# A fitted model's guesses for known or invented materials

Formula	Space group	Theory	Result
Ba8Br3Cl9O2	P-1	ML-r2SCAN+rVV10	vibrational free energy (50 K) 22.6 meV/atom
Mg4Ni3Ag2Pd3	P-1	ML-r2SCAN	reflectance (650 nm) 61.7 %